triclinic Ca₃Si₅Ru₂O₁₆ (P1̄, #2), oxygen monovacancy (VO), at the allowed chemical potentials that minimize its formation energy by ML-r2SCAN with HSE06 band edges (remark: further charges may be stable) → formation energy with Fermi level in mid gap 2.68 eV
triclinic calcium metagermanate (P1̄, #2), arsenic replacing germanium (AsGe), at the allowed chemical potentials that minimize its formation energy by ML-r2SCAN with HSE06 band edges (remark: further charges may be stable) → formation energy with Fermi level in mid gap 0.41 eV
monoclinic RbPH·3H₂O (P2₁/c, #14), barium replacing rubidium (BaRb), at the allowed chemical potentials that minimize its formation energy by ML-r2SCAN+rVV10 with HSE06 band edges (remark: further charges may be stable) → formation energy with Fermi level in mid gap 1.05 eV
γ-BWO, scandium replacing oxygen (ScO) by an ML model of the study of a defect (r2SCAN, against HSE06's band edges) (remark: further charges may be stable) → defect's formation energy in mid-gap, under the growth that favours it 1.69 eV
tetragonal scandium orthoarsenate (I4₁/amd, #141), hafnium replacing scandium (HfSc) by an ML model of the study of a defect (r2SCAN+rVV10, against HSE06's band edges) (remark: further charges may be stable) → defect's formation energy in mid-gap, under the growth that favours it -0.18 eV
orthorhombic CuLaSe₂ (Pnma, #62), copper self-interstitial (Cuᵢ), at the allowed chemical potentials that minimize its formation energy by ML-r2SCAN+rVV10 with HSE06 band edges (remark: further charges may be stable) → formation energy with Fermi level in mid gap 0.65 eV
tetragonal CdSiSb₂ (I4̄2d, #122), calcium replacing antimony (CaSb), at the allowed chemical potentials that minimize its formation energy by ML-r2SCAN+rVV10 with HSE06 band edges (remark: further charges may be stable) → formation energy with Fermi level in mid gap 2.09 eV
MgBe2Te3 (Cc), Ta on Te's site, in the growth that favours it most by ML-r2SCAN+rVV10 with HSE06 band edges (remark: further charges may be stable) → formation energy with Fermi level in mid gap 3.73 eV
Ba3P2Se8 (P21/c), Y on Ba's site, in the growth that favours it most by ML-r2SCAN+rVV10 with HSE06 band edges (remark: further charges may be stable) → formation energy with Fermi level in mid gap 1.49 eV
tetragonal RaAgSeF (P4/nmm, #129), oxygen replacing selenium (OSe), at the allowed chemical potentials that minimize its formation energy by ML-r2SCAN with HSE06 band edges (remark: further charges may be stable) → formation energy with Fermi level in mid gap 2.13 eV
BaSr2F6 (I4/mmm), interstitial H, in the growth that favours it most by ML-r2SCAN with HSE06 band edges (remark: further charges may be stable) → formation energy with Fermi level in mid gap 1.34 eV
monoclinic Cu₂CdSnSe₂S₂ (C2, #5), oxygen replacing selenium (OSe), at the allowed chemical potentials that minimize its formation energy by ML-r2SCAN with HSE06 band edges (remark: further charges may be stable) → formation energy with Fermi level in mid gap 0.98 eV
tetragonal BaAgSeF (P4/nmm, #129), selenium-on-fluorine antisite (SeF), at the allowed chemical potentials that minimize its formation energy by ML-r2SCAN with HSE06 band edges (remark: further charges may be stable) → formation energy with Fermi level in mid gap 2.49 eV
SrBi6O4(PO4)4 (P-1), Cl on O's site, in the growth that favours it most by ML-r2SCAN with HSE06 band edges (remark: further charges may be stable) → formation energy with Fermi level in mid gap 1.41 eV
monoclinic Hf₃O₃N₂ (Cm, #8), hydrogen in an interstitial position (Hᵢ), at the allowed chemical potentials that minimize its formation energy by ML-r2SCAN with HSE06 band edges (remark: further charges may be stable) → formation energy with Fermi level in mid gap 1.02 eV
hexagonal Mg₂Mo₃O₈ (P6₃mc, #186), hydrogen in an interstitial position (Hᵢ), at the allowed chemical potentials that minimize its formation energy by ML-r2SCAN with HSE06 band edges (remark: further charges may be stable) → formation energy with Fermi level in mid gap 0.48 eV
monoclinic Na₂Ag₂ThS₄ (C2/m, #12), indium replacing sodium (InNa), at the allowed chemical potentials that minimize its formation energy by ML-r2SCAN+rVV10 with HSE06 band edges (remark: further charges may be stable) → formation energy with Fermi level in mid gap 1.49 eV
monoclinic LaAl₃Te₆ (P2, #3), zinc replacing aluminum (ZnAl), at the allowed chemical potentials that minimize its formation energy by ML-r2SCAN+rVV10 with HSE06 band edges (remark: further charges may be stable) → formation energy with Fermi level in mid gap 0.26 eV
orthorhombic ScB₃O₆ (Ibam, #72), boron monovacancy (VB), at the allowed chemical potentials that minimize its formation energy by ML-r2SCAN with HSE06 band edges (remark: further charges may be stable) → formation energy with Fermi level in mid gap 2.66 eV
trigonal HgTe₇ (P3₁21, #152), tellurium monovacancy (VTe), at the allowed chemical potentials that minimize its formation energy by ML-r2SCAN+rVV10 with HSE06 band edges (remark: further charges may be stable) → formation energy with Fermi level in mid gap 0.87 eV
monoclinic BaSi₇N₁₀ (Pc, #7), oxygen replacing nitrogen (ON), at the allowed chemical potentials that minimize its formation energy by ML-r2SCAN with HSE06 band edges (remark: further charges may be stable) → formation energy with Fermi level in mid gap 0.44 eV
monoclinic TmMoO₄F (C2/m, #12), niobium replacing molybdenum (NbMo), at the allowed chemical potentials that minimize its formation energy by ML-r2SCAN with HSE06 band edges (remark: further charges may be stable) → formation energy with Fermi level in mid gap 2.46 eV
orthorhombic Ag₃PSe₄ (Pmn2₁, #31), oxygen replacing selenium (OSe), at the allowed chemical potentials that minimize its formation energy by ML-r2SCAN with HSE06 band edges (remark: further charges may be stable) → formation energy with Fermi level in mid gap 0.63 eV
rhombohedral NaDyS₂ (R3̄m, #166), sodium monovacancy (VNa), at the allowed chemical potentials that minimize its formation energy by ML-r2SCAN+rVV10 with HSE06 band edges (remark: further charges may be stable) → formation energy with Fermi level in mid gap 0.35 eV